Machine-learning estimates, not calculations

- tetragonal Zr3Te (110) on top of TaN (10-10) (P-62m): ML-predicted r2SCAN+rVV10 W_sep 4.9 J/m2
- orthorhombic Ti9Se2 (010) on top of cubic Ca (100): ML-predicted r2SCAN+rVV10 W_sep 1.5 J/m2
- trigonal Ag2F (01-11) on top of hexagonal Pd2Si (11-21): ML-predicted r2SCAN+rVV10 W_sep 1.8 J/m2
- P63/mmc TiSe(10-10) on Pm-3m RuAl(100): ML-predicted r2SCAN+rVV10 W_sep 4.1 J/m2
- monoclinic TaTe2 (20-1) on top of cubic NiSi2 (111): ML-predicted r2SCAN+rVV10 W_sep 0.7 J/m2
- diamond-type C (111)–Cu (001) interface: ML-predicted r2SCAN+rVV10 (remark: this method failed its lab check) W_sep 1.6 J/m2
- Pm-3m Cu3Au(111) on Pnma MoO3(100): ML-predicted r2SCAN+rVV10 (remark: this method failed a lab check: work of separation) W_sep 0.8 J/m2
- tetragonal TiAlN2 (110) [rock salt (100)] on top of tetragonal TaMoN (001): ML-predicted r2SCAN+rVV10 W_sep 1.3 J/m2
- tetragonal AgYTe2 (100) on top of SiO2 (001) (P4_12_12): ML-predicted r2SCAN+rVV10 W_sep 1.5 J/m2
- CaMoO4 (001)–Ca (111) interface: ML-predicted r2SCAN+rVV10 (remark: this method failed a lab check: a work of adhesion's change between two substrates) W_sep 1.2 J/m2
- cubic AuZn (110) on top of monoclinic Ta2Te3 (20-1): ML-predicted r2SCAN+rVV10 W_sep 0.7 J/m2
- orthorhombic YSi (010) on top of rhombohedral Ca2PI (0001): ML-predicted r2SCAN+rVV10 (remark: this method failed a lab check: work of separation) W_sep 0.5 J/m2
- cubic ZnAl2O4 (100) on top of cubic RuS2 (100): ML-predicted r2SCAN+rVV10 W_sep 1.8 J/m2
- TiN(001) on RuB2(110) (ruthenium diboride structure): ML-predicted r2SCAN+rVV10 (remark: this method has passed no lab check, and failed one on pairs that react) W_sep 2 J/m2
- monoclinic Ni3Sn4 (20-1) on top of cubic Ta (111): ML-predicted r2SCAN+rVV10 W_sep 3.6 J/m2
- P4/mbm Mo3B2(100) on P213 CoSi(100): ML-predicted r2SCAN+rVV10 W_sep 4.4 J/m2